Within ML-r2SCAN with hybrid band edges, a-B0.6In0.4O1.5 on monolayer molybdenum disulfide (remark: a learned potential made the glass; this method failed a lab check) is found to have a conduction-band offset ΔEc (B0.6In0.4O1.5 relative to MoS2) of 0.67 eV.
a-Pr0.8Dy0.2O1.5 on 4H-SiC was studied in ML-r2SCAN with hybrid band edges (remark: a learned potential made the glass; this method failed a lab check; 4f levels left out), where its conduction-band offset ΔEc (Pr0.8Dy0.2O1.5 relative to 4H-SiC) equals -0.24 eV.
amorphous MgSiO3 on GaAs was studied in ML-r2SCAN with hybrid band edges (remark: a learned potential made the glass; this method failed a lab check), where its conduction-band offset ΔEc (MgSiO3 relative to GaAs) equals 2.87 eV.
Within ML-r2SCAN with hybrid band edges, a-Zr0.7Al0.3O1.85 on gallium arsenide (remark: a learned potential made the glass; this method failed a lab check) is found to have a conduction-band offset ΔEc (Zr0.7Al0.3O1.85 relative to GaAs) of 1.77 eV.
a-N0.6Si0.4O2.3 on SiGe was studied in ML-r2SCAN with hybrid band edges (remark: a learned potential made the glass; this method failed a lab check), where its conduction-band offset ΔEc (N0.6Si0.4O2.3 relative to SiGe) equals 2.41 eV.
a-Hf2Pr2O7 on gallium nitride was studied in ML-r2SCAN with hybrid band edges (remark: a learned potential made the glass; this method failed a lab check; 4f levels left out), where its conduction-band offset ΔEc (Hf2Pr2O7 relative to GaN) equals 1.74 eV.
Within ML-r2SCAN with hybrid band edges, a-Ge0.9Y0.1O1.95 on SiGe (remark: a learned potential made the glass; this method failed a lab check) is found to have a conduction-band offset ΔEc (Ge0.9Y0.1O1.95 relative to SiGe) of 0.83 eV.
Within ML-r2SCAN with hybrid band edges, amorphous Sc2Si2O7 on Ge (remark: a learned potential made the glass; this method failed a lab check) is found to have a conduction-band offset ΔEc (Sc2Si2O7 relative to Ge) of 3.45 eV.
Within ML-r2SCAN with hybrid band edges, a-Ca0.6Ge0.4O1.4 on monolayer tungsten diselenide (remark: a learned potential made the glass; this method failed a lab check) is found to have a conduction-band offset ΔEc (Ca0.6Ge0.4O1.4 relative to WSe2) of 1.81 eV.
amorphous BeCaO2 on Si was studied in ML-r2SCAN with hybrid band edges (remark: a learned potential made the glass; this method failed a lab check), where its conduction-band offset ΔEc (BeCaO2 relative to Si) equals 1.90 eV.
Within ML-r2SCAN with hybrid band edges, amorphous Mg0.6Sn0.4O1.4 on GaN (remark: a learned potential made the glass; this method failed a lab check) is found to have a conduction-band offset ΔEc (Mg0.6Sn0.4O1.4 relative to GaN) of -0.37 eV.
amorphous Lu2Si2O7 on GaN was studied in ML-r2SCAN with hybrid band edges (remark: a learned potential made the glass; this method failed a lab check), where its conduction-band offset ΔEc (Lu2Si2O7 relative to GaN) equals 2.78 eV.
a-AlO1.09N0.27 on indium arsenide was studied in ML-r2SCAN with hybrid band edges (remark: a learned potential made the glass; this method failed a lab check), where its conduction-band offset ΔEc (Al1O1.09N0.27 relative to InAs) equals 3.22 eV.
a-Si0.9Nb0.1O2.05 on monolayer molybdenum disulfide was studied in ML-r2SCAN with hybrid band edges (remark: a learned potential made the glass; this method failed a lab check), where its conduction-band offset ΔEc (Si0.9Nb0.1O2.05 relative to MoS2) equals 2.27 eV.
Within ML-r2SCAN with hybrid band edges, amorphous Hf0.5Sn0.5O1.22N0.52 on 4H-SiC (remark: a learned potential made the glass; this method failed a lab check) is found to have a conduction-band offset ΔEc (Hf0.5Sn0.5O1.22N0.52 relative to 4H-SiC) of -0.96 eV.
a-Si0.8B0.2O1.63N0.18 on germanium was studied in ML-r2SCAN with hybrid band edges (remark: a learned potential made the glass; this method failed a lab check), where its conduction-band offset ΔEc (Si0.8B0.2O1.63N0.18 relative to Ge) equals 4.41 eV.